At the ML-hybrid DFT (HSE06) level, amorphous La94Sc6 oxynitride with 9% N (remark: a learned potential made the glass) shows a predicted gap with tail states of 3.61 eV.
According to ML-r²SCAN+U, uranyl molybdate in #148 (remark: without LO-TO splitting) has a top optical phonon of 942 cm-1.
At the ML-r²SCAN+rVV10 level, the (01-111) surface of As2S3 in R-3m (from the bulk band edges) shows an ionization energy of 5.45 eV.
According to ML-r²SCAN+rVV10, a-Si$_{24.1}$Y$_{8.2}$K$_{4.8}$O$_{62.9}$ (remark: a learned potential made the glass) has a formation energy of -3.15 eV/atom.